| compound | space group | theory | remark | predicted energy band gap [eV] |
|---|---|---|---|---|
| Sc3AgTa | I4/mcm, no. 140 | ML-r2SCAN+rVV10 | - | 0.0 |
| CaAg2Sn2 | I4/mmm | ML-DFT-r2SCAN | - | 0.0 |
| Nd4MgZr2CdO12 | P21/c | ML-DFT-r2SCAN | 4f levels left out | 4.5 |
| Ag10S19 | P42/n, no. 86 | ML-r2SCAN+rVV10 | - | 0.4 |